La4GaZn3 (P4/mmm)
functional: ML-DFT (r2SCAN)
absorptance averaged over the solar spectrum in the opaque limit: 39 %

Ba3Pd4Mg7 (C2/m)
functional: ML-DFT (r2SCAN)
absorptance averaged over the solar spectrum in the opaque limit: 33 %

Hf3Tl4Si4 (Immm)
functional: ML-DFT (r2SCAN)
absorptance averaged over the solar spectrum in the opaque limit: 43 %

Fe4Al3N2 (P3m1)
functional: ML-DFT (r2SCAN)
absorptance averaged over the solar spectrum in the opaque limit: 48 %

Ru2I5Cl (Amm2)
functional: ML-r2SCAN+rVV10
absorptance averaged over the solar spectrum in the opaque limit: 70 %

LaCoIn4 (P-62m)
functional: ML-DFT (r2SCAN)
absorptance averaged over the solar spectrum in the opaque limit: 40 %

Ba2Ru3AuSb4 (P-4m2)
functional: ML-r2SCAN+rVV10
absorptance averaged over the solar spectrum in the opaque limit: 47 %

GaZn2In2 (R-3m)
functional: ML-DFT (r2SCAN)
absorptance averaged over the solar spectrum in the opaque limit: 10 %

La3Ru8B6 (Fmmm)
functional: ML-DFT (r2SCAN)
absorptance averaged over the solar spectrum in the opaque limit: 43 %

Hf4Ag8AsP7 (I4/mmm)
functional: ML-DFT (r2SCAN)
absorptance averaged over the solar spectrum in the opaque limit: 48 %

YPd2Sn (I4/mmm)
functional: ML-DFT (r2SCAN)
absorptance averaged over the solar spectrum in the opaque limit: 44 %

YCu2Si2 (I4/mmm)
functional: ML-r2SCAN+rVV10
absorptance averaged over the solar spectrum in the opaque limit: 46 %

KV3Bi5 (P6/mmm)
functional: ML-r2SCAN+rVV10
absorptance averaged over the solar spectrum in the opaque limit: 51 %

ZnTa2Al2 (Pmmn)
functional: ML-DFT (r2SCAN)
absorptance averaged over the solar spectrum in the opaque limit: 44 %

Mg4AgIn3 (P4/mmm)
functional: ML-DFT (r2SCAN)
absorptance averaged over the solar spectrum in the opaque limit: 14 %

Sr3Y8Zn3 (P4mm)
functional: ML-DFT (r2SCAN)
absorptance averaged over the solar spectrum in the opaque limit: 44 %

Ti8Pt2Ga (Imm2)
functional: ML-DFT (r2SCAN)
absorptance averaged over the solar spectrum in the opaque limit: 42 %

Pd8AlZn2 (C2/m)
functional: ML-DFT (r2SCAN)
absorptance averaged over the solar spectrum in the opaque limit: 35 %

Hf3Ir3GeSi2 (P-62m)
functional: ML-DFT (r2SCAN)
absorptance averaged over the solar spectrum in the opaque limit: 49 %

Sr3Pd4Al2 (C2/m)
functional: ML-DFT (r2SCAN)
absorptance averaged over the solar spectrum in the opaque limit: 36 %

Fe4Cu3RuPt4Rh4 (P2/m)
functional: ML-DFT (r2SCAN)
absorptance averaged over the solar spectrum in the opaque limit: 31 %

V2ScNi (P4/mmm)
functional: ML-DFT (r2SCAN)
absorptance averaged over the solar spectrum in the opaque limit: 40 %

HfNbBi (C2/m)
functional: ML-DFT (r2SCAN)
absorptance averaged over the solar spectrum in the opaque limit: 47 %

LaNi3P2 (P4/nbm)
functional: ML-DFT (r2SCAN)
absorptance averaged over the solar spectrum in the opaque limit: 44 %

Ca2Rh5InB2 (P4/mbm)
functional: ML-DFT (r2SCAN)
absorptance averaged over the solar spectrum in the opaque limit: 46 %

ScTiZn16Au (R3m)
functional: ML-DFT (r2SCAN)
absorptance averaged over the solar spectrum in the opaque limit: 36 %

Sc2Ti2Cu2B2N3 (R3m)
functional: ML-DFT (r2SCAN)
absorptance averaged over the solar spectrum in the opaque limit: 47 %

Y8Sb4P3S (R-3m)
functional: ML-DFT (r2SCAN)
absorptance averaged over the solar spectrum in the opaque limit: 64 %

MgV2Al3 (P4/mmm)
functional: ML-DFT (r2SCAN)
absorptance averaged over the solar spectrum in the opaque limit: 41 %

SrSc2Pt9 (R-3m)
functional: ML-DFT (r2SCAN)
absorptance averaged over the solar spectrum in the opaque limit: 35 %

Ho2As5 (P21/m)
functional: ML-r2SCAN+rVV10
absorptance averaged over the solar spectrum in the opaque limit: 55 %

RaAg2GaS4 (I222)
functional: ML-DFT (r2SCAN)
absorptance averaged over the solar spectrum in the opaque limit: 78 %